Calculated results with some random noise added

Crystal; Symmetry; System; Theory; Remark; Result
In0.5Ga0.5As, with In and Ga in alternate (001) planes (the real alloy is mostly random); -; single Zn atom replacing Ga next to Te occupying one As site; approximate HSE06; -; binding energy of the complex formed via Te_As(+1) + Zn_Ga(-1) → Te_As–Zn_Ga(0) 0.69 eV
tetragonal SrTiO3; I4/mcm; V_O-H_i pair; approximate HSE06; "sensitive to the host's soft mode; the perfect host can distort, which the reference lacks; the atom fills the vacancy"; binding energy for all-neutral constituents 2.25 eV
2H-MoS2; -; nearest-neighbour configuration of a vacancy left by a missing S atom and the N-on-S substitution; approximate HSE06; -; complex binding energy, N_S(-1) + v_S(0) → N_S–v_S(-1) 0.61 eV
monoclinic HfO2; P21/c; vacant O site and one Si atom in place of a host Hf atom side by side; approximate HSE06; -; binding energy of the complex formed via Si_Hf(0) + v_O(+2) → Si_Hf–v_O(+2) 1.48 eV
sinoite (Si2N2O); -; first-neighbour pair formed by one O atom in place of a host N atom and the O_N substitutional defect; approximate HSE06; the host may rearrange around O_N–O_N(-1); fixed-charge binding energy for O_N(-1) + O_N(0) → O_N–O_N(-1) 1.74 eV
Hf0.5Zr0.5O2 in hafnia's polar orthorhombic form, with Hf and Zr in alternate (001) planes; -; one C atom in place of a host O atom next to one Mg atom in place of a host Hf atom; approximate HSE06; the host may rearrange around C_O(+4); binding energy of the +2 complex 2.88 eV
wurtzite GaN; -; complex of S replacing a N atom and the Ga vacancy; approximate HSE06; S_N–v_Ga can rearrange into a lower defect; binding energy (positive if they attract) (Fermi level at the valence band's top) 1.28 eV
β-Si3N4; -; O interstitial beside Mg replacing a Si atom; approximate HSE06; "the host may rearrange around Mg_Si–O_i(-4); Mg_Si–O_i(-4) may not be converged; Mg_Si–O_i can rearrange into a lower defect; the host may rearrange around O_i(-2)"; energy gain upon Mg_Si(-2) + O_i(-2) → Mg_Si–O_i(-4) -1.34 eV
rhombohedral LaAlO3; R-3c; first-neighbour pair formed by the F_O substitutional defect and a vacancy left by a missing La atom; approximate HSE06; -; energy lowering upon pairing, F_O(+1) + v_La(+1) → F_O–v_La(+2) 0.35 eV
wurtzite ZnO; -; F_O-Mg_Zn complex; approximate HSE06; -; binding energy for E_F pinned at the valence band's top -0.01 eV
c-Si; -; vacancy on the Si sublattice and F at an interstitial site side by side; approximate HSE06; -; energy gain upon v_Si(0) + F_i(+1) → v_Si–F_i(+1) 2.39 eV
cubic GaAs; -; B_Ga substitutional defect as a nearest neighbour of one As atom in place of a host Ga atom; approximate HSE06; -; energy lowering upon pairing, As_Ga(0) + B_Ga(0) → As_Ga–B_Ga(0) -0.55 eV
SiGe, ordered as zinc blende (the real alloy is random); -; interstitial F atom next to a vacancy left by a missing Si atom; approximate HSE06; "v_Si–F_i(-2) can rearrange into a lower defect; F_i can rearrange into a lower defect"; binding energy when E_F lies at the conduction band's bottom 0.67 eV
4H-SiC; P63mc; vacancy on the Si sublattice adjacent to substitutional Cl on the C site; approximate HSE06; v_Si can rearrange into a lower defect; complex binding energy for total charge +1 5.79 eV
wurtzite AlN; -; nearest-neighbour configuration of Ca substituting for Al and B on the Al sublattice; approximate HSE06; -; complex binding energy with E_F at the valence band's top 0.72 eV
monoclinic ZrO2; P21/c; complex of aluminum replacing a zirconium atom and a H_i interstitial; approximate HSE06; -; complex binding energy for total charge 0 0.93 eV
low quartz (SiO2); -; nearest-neighbor pair of a Cu atom at an interstitial site and a Ga atom occupying a Si site; approximate HSE06; -; neutral-state association energy 6.92 eV
zircon-type HfSiO4; -; 1NN complex of Si at a site normally held by Hf with one Si atom in place of a host Hf atom; approximate HSE06; "some electrons of Si_Hf–Si_Hf(-4) may be the host's own; Si_Hf–Si_Hf(-4) may not be converged"; binding energy (positive if they attract) (Si_Hf(-2) + Si_Hf(-2) → Si_Hf–Si_Hf(-4)) 0.61 eV
zinc-blende GaSb; -; Si substituting for Sb next to the Ga_Sb substitutional defect; approximate HSE06; Ga_Sb(0) may not be converged; association energy for Ga_Sb(0) + Si_Sb(-1) → Ga_Sb–Si_Sb(-1) -0.15 eV
crystalline InGaZnO4, with Ga and Zn ordered in rows; -; N_O-V_Ga complex; approximate HSE06; "the host may rearrange around N_O–v_Ga(+4); N_O–v_Ga(+4) may not be converged; N_O(+5) may not be converged; the host may rearrange around v_Ga(0); v_Ga can rearrange into a lower defect"; binding energy (positive if they attract) (Fermi level at the valence band's top) 5.49 eV
diamond-cubic Ge; Fd-3m; substitutional aluminum on the germanium sublattice next to substitutional sulfur on the germanium sublattice; approximate HSE06; -; binding energy for all-neutral constituents 1.42 eV
2H-WS2; P63/mmc; Re on W's site next to a vacancy of S; approximate HSE06; the donor level of Re_W is probably too deep; binding energy (positive if they attract) (Fermi level at mid-gap) 0.61 eV
theta-Al2O3; -; N_O-V_Al complex; approximate HSE06; N_O–v_Al can rearrange into a lower defect; binding energy for all-neutral constituents 3.68 eV
zinc-blende GaP; -; 1NN complex of the Si_Ga substitutional defect with one Si atom in place of a host Ga atom; approximate HSE06; -; binding energy (positive if they attract) (Si_Ga(+1) + Si_Ga(+1) + 2 e⁻ → Si_Ga–Si_Ga(0)) 0.58 eV
h-BN; P63/mmc; nearest-neighbour configuration of the B-on-N substitution and a single C atom replacing N; approximate HSE06; -; binding energy (positive if they attract) (B_N(0) + C_N(-1) → B_N–C_N(-1)) 0.3 eV
bixbyite In2O3; Ia-3; complex of carbon substituting for oxygen and substitutional gallium on the indium sublattice; approximate HSE06; the host may rearrange around C_O(+4); energy gain upon C_O(+4) + Ga_In(0) + e⁻ → C_O–Ga_In(+3) 1.58 eV
cubic Y2O3; Ia-3; N_O-V_O pair; approximate HSE06; -; association energy for N_O(+2) + v_O(+2) → N_O–v_O(+4) -0.34 eV
anatase TiO2; -; complex of Nb replacing a Ti atom and a vacant Ti site; approximate HSE06; -; binding energy (positive if they attract) (Nb_Ti(+1) + v_Ti(-4) → Nb_Ti–v_Ti(-3)) 0.62 eV
2H-WSe2; P63/mmc; Cl_Se substitution next to tantalum in place of one tungsten atom; approximate HSE06; -; binding energy of the complex formed via Cl_Se(+1) + Ta_W(-1) → Cl_Se–Ta_W(0) 0.79 eV
hexagonal La2O3; P-3m1; 1NN complex of a single Sr atom replacing La with the N-on-O substitution; approximate HSE06; -; complex binding energy for total charge -1 0.2 eV
beta-Ga2O3; -; complex of the S_O substitutional defect and Sn occupying one Ga site at nearest-neighbour separation; approximate HSE06; "S_O–Sn_Ga(+5) may not be converged; S_O(+4) may not be converged; the host may rearrange around S_O(+4)"; association energy for S_O(+4) + Sn_Ga(+1) → S_O–Sn_Ga(+5) -1.84 eV
zinc-blende CdTe; -; As on Te's site next to P on Te's site; approximate HSE06; -; neutral-state association energy 0.58 eV